Estimates, from a fitted model

Students should remember that Ta₂PdO₆ has an ML-estimated bandgap of 2.25 eV. Students should remember that tetragonal Cu₀.₅Cs₀.₅GaTe₂ [I4̄2d, No. 122] has an ML-estimated bandgap of 1.16 eV. Students should remember that BaCu₂H₁₆Cl₆O₈ has an ML-estimated bandgap of 3.21 eV. Students should remember that Hg₀.₉₄Zn₀.₀₆Se has an ML-estimated bandgap of 0.41 eV.